Estimates for ideal, clean interfaces

Crystal	Functional	Remark	Work of separation [J/m²]
Al(111) on CaSnO3(001) (orthorhombic perovskite structure)	surrogate r2SCAN+rVV10	this method failed a lab check: a work of adhesion's change between two substrates	1.94
Rh(111) on YTaO<sub>4</sub>(−111)	surrogate r2SCAN+rVV10	this method failed a lab check: a work of adhesion's change between two substrates	1.17
film of tetragonal CoSn<sub>2</sub>(100) on orthorhombic ZnGeN<sub>2</sub>(100)	surrogate r2SCAN+rVV10	this method failed a lab check: work of separation	1.7
film of orthorhombic Co<sub>2</sub>Si(001) on hexagonal MoSe<sub>2</sub>(0001)	surrogate r2SCAN+rVV10	this method failed a lab check: work of separation	0.87